Ag2InAlO4 (P-3m1), interstitial H by ML-r2SCAN with HSE06 band edges (remark: further charges may be stable) -> E(+1/0) - E_VBM 1.97 eV
trigonal SrI₂·6H₂O (No. 150), H vacancy by ML-r2SCAN+rVV10 with HSE06 band edges (remark: further charges may be stable) -> E(+1/0) - E_VBM 0.85 eV
MgBeSn2P4 (I-4), Sb on Sn's site by ML-HSE06 (remark: further charges may be stable) -> E(+1/0) - E_VBM 1.51 eV
orthorhombic KMgPO₄·H₂O (No. 31), antisite P on the K sublattice by ML-r2SCAN with HSE06 band edges (remark: further charges may be stable) -> E(+1/0) - E_VBM 4.07 eV
orthorhombic Ba₂CaBi₂ (No. 36), La substitutional on Ba by ML-r2SCAN+rVV10 with HSE06 band edges (remark: further charges may be stable) -> E(+1/0) - E_VBM 1.37 eV
BaCdSe2 (P3m1), Ti on Ba's site by ML-HSE06 (remark: further charges may be stable) -> E(+1/0) - E_VBM 1.42 eV
monoclinic FeP₄ (No. 14), Se substitutional on P by ML-r2SCAN with HSE06 band edges (remark: further charges may be stable) -> E(+1/0) - E_VBM 1.80 eV
orthorhombic In₄As₂Se₃ (No. 44), antisite As on the Se sublattice by ML-r2SCAN+rVV10 with HSE06 band edges (remark: further charges may be stable) -> E(+1/0) - E_VBM 0.17 eV
monoclinic Ba₃Ca₃Ce₄Hf₂P₁₂ (No. 12), Ce vacancy by ML-r2SCAN+rVV10 with HSE06 band edges (remark: further charges may be stable) -> E(+1/0) - E_VBM 0.48 eV
rhombohedral Mg₃AsN (No. 167), Al substitutional on Mg by ML-r2SCAN with HSE06 band edges (remark: further charges may be stable) -> E(+1/0) - E_VBM 2.00 eV
orthorhombic CuAuAl₂Te₄ (No. 31), Zr substitutional on Al by ML-r2SCAN with HSE06 band edges (remark: further charges may be stable) -> E(+1/0) - E_VBM 0.67 eV
ZnO (P63mc), Li on Zn's site by ML-DD-RSH-CAM (remark: further charges may be stable) -> E(+1/0) - E_VBM 0.81 eV
cubic TiSiO₄ (No. 216), H at an interstitial site by ML-HSE06 (remark: further charges may be stable) -> E(+1/0) - E_VBM 4.00 eV
orthorhombic Lu₂Mg₃O₆ (No. 36), Mg interstitial by ML-r2SCAN with HSE06 band edges (remark: further charges may be stable) -> E(+1/0) - E_VBM 5.26 eV
trigonal BaSr₂Bi₂ (No. 164), La substitutional on Ba by ML-r2SCAN+rVV10 with HSE06 band edges (remark: further charges may be stable) -> E(+1/0) - E_VBM 1.45 eV
triclinic AgBi₃O₂(AsO₄)₂ (No. 1), N substitutional on O by ML-r2SCAN with HSE06 band edges (remark: further charges may be stable) -> E(+1/0) - E_VBM 0.45 eV
cubic AlAs (No. 216), Si substitutional on As by ML-HSE06 (remark: further charges may be stable) -> E(+1/0) - E_VBM 0.09 eV
Mn2SnO6 (P-31m), Cl on O's site by ML-HSE06 (remark: further charges may be stable) -> E(+1/0) - E_VBM 2.57 eV
Cu2CdGeTe4 (I-42m), Sm on Cd's site by ML-r2SCAN+rVV10 with HSE06 band edges (remark: further charges may be stable; 4f levels left out) -> E(+1/0) - E_VBM 0.66 eV
monoclinic ordered Li₀.₅Na₁.₅O (No. 12), Dy substitutional on Li by ML-r2SCAN with HSE06 band edges (remark: further charges may be stable; 4f levels left out) -> E(+1/0) - E_VBM 3.94 eV
Na2GaAlSe4 (I-4), Fe on Al's site by ML-r2SCAN+rVV10 with HSE06 band edges (remark: further charges may be stable) -> E(+1/0) - E_VBM 0.33 eV
PdSnS3 (P1), In on Sn's site by ML-HSE06 (remark: further charges may be stable) -> E(+1/0) - E_VBM 0.23 eV
orthorhombic Sc₂TiSnO₆ (No. 74), antisite O on the Ti sublattice by ML-HSE06 (remark: further charges may be stable) -> E(+1/0) - E_VBM 0.40 eV
tetragonal AgCd₂InSe₄ (No. 121), Zn substitutional on Cd by ML-r2SCAN+rVV10 with HSE06 band edges (remark: further charges may be stable) -> E(+1/0) - E_VBM 0.01 eV
BaP10 (Cmc21), S on P's site by ML-r2SCAN with HSE06 band edges (remark: further charges may be stable) -> E(+1/0) - E_VBM 1.25 eV
SrZnBe2F8 (C2/m), interstitial F by ML-HSE06 (remark: further charges may be stable) -> E(+1/0) - E_VBM 0.63 eV
tetragonal GaNbO₄ (No. 109), F substitutional on O by ML-r2SCAN with HSE06 band edges (remark: further charges may be stable) -> E(+1/0) - E_VBM 3.27 eV
monoclinic LuNbO₄ (No. 15), O interstitial by ML-r2SCAN with HSE06 band edges (remark: further charges may be stable) -> E(+1/0) - E_VBM 0.94 eV
YVO4 (I41/a), Zr on Y's site by ML-r2SCAN with HSE06 band edges (remark: further charges may be stable) -> E(+1/0) - E_VBM 3.32 eV
orthorhombic BaLu₂O₄ (No. 62), F substitutional on O by ML-HSE06 (remark: further charges may be stable) -> E(+1/0) - E_VBM 4.77 eV
hexagonal SiS₂ (No. 186), S vacancy by ML-r2SCAN+rVV10 with HSE06 band edges (remark: further charges may be stable) -> E(+1/0) - E_VBM 1.30 eV
CaTe2O5 (P21/c), Tm on Ca's site by ML-r2SCAN with HSE06 band edges (remark: further charges may be stable; 4f levels left out) -> E(+1/0) - E_VBM 3.45 eV